Learned estimates of DFT results for real and hypothetical materials:

With an ML model of a learned potential, we obtain for non-crystalline Si–Ta–Sr–O (16.1 at.% Si, 13.9 at.% Ta, 1.6 at.% Sr and 68.5 at.% O) a density of 4.48 g/cc.
With ML-DFT-HSE06, we obtain for F8Lu2Pb [#12] an estimated bandgap of 7.17 eV.
Calculations on B3Co10Ga [#225] with ML-DFT-r2SCAN yield a bulk modulus B of 219 GPa.
Calculations on amorphous SiO2/HfO2 with an oxide layer of 75% In and 25% Ti with ML-DFT-r2SCAN (remark: a learned potential made the glass; this method failed a lab check; the HfO2 is largely crystalline) yield a ΔVth of -0.111 V.
With ML-DFT-r2SCAN, we obtain for GeK2O15Si6 [#2] (remark: without LO-TO splitting) an ω_max(Γ) of 1201 cm⁻¹.
Calculations on zircon-structured ScPO4(100) covered by Co(0001) with ML-r²SCAN+rVV10 with HSE06 band edges yield a Schottky barrier height for electrons of 2.21 eV.
Calculations on non-crystalline Al–Sn–Mg–O (17.3 at.% Al, 14.6 at.% Sn, 6.5 at.% Mg and 61.6 at.% O) with ML-DFT-r2SCAN (remark: a learned potential made the glass) yield an εs of 11.5.
Calculations on Ce2Ga12Ni [#125] with ML-DFT-r2SCAN yield a modulus of rigidity of 44.2 GPa.